Approximate values from a learned model (not calculations):

PbSrO<sub>2</sub>(11-2) (C2/c, monoclinic) / ML-DFT-r2SCAN / surface energy per unit area 0.38 J m-2
W<sub>7</sub>Mo<sub>3</sub>HfN<sub>18</sub>(31-3) (Cm, monoclinic) / ML-DFT-r2SCAN / surface energy per unit area 2.24 J m-2
SnInNb(100) (P4/mbm, tetragonal) / ML-DFT-r2SCAN / surface energy per unit area 1.07 J m-2
Ga<sub>4</sub>CuMg<sub>2</sub>(113) (P4/mmm, tetragonal) / ML-DFT-r2SCAN / surface energy per unit area 0.74 J m-2